CuPd(110)/HfO₂(101) (tetragonal zirconia type) interface; ML-r2SCAN+rVV10 with HSE06 band edges; n-type SBH 2.70 eV
Sc(0001)/B-type pentoxide-structured Nb₂O₅(110) interface; ML-r2SCAN+rVV10 with HSE06 band edges; n-type SBH 0.31 eV